ML-r²SCAN gives CoOsRe₃ in Pmma, #51 a formation enthalpy of 0.03 eV/atom. ML-r²SCAN gives CaPt₂Si in P6₂22, #180 a formation enthalpy of -1.08 eV/atom.